ML-HSE gives CaMg₁₄MnO₁₆ [P4/mmm, No. 123] a birefringence magnitude of 0.008.

ML-r2SCAN+U and HSE06 gives MgNiF₅ [C2/c, No. 15] a maximum polar LO phonon wavenumber of 743 cm⁻¹.

ML-r²SCAN gives Sc₄GeS₃ [Pm-3m, No. 221] an ε_2^inter(0.75 eV) of 9.3.

ML-r²SCAN predicts that Ce₂N₂S [P-3m1, No. 164] has a lattice vibrational free energy at 50 K of 48.7 meV atom⁻¹.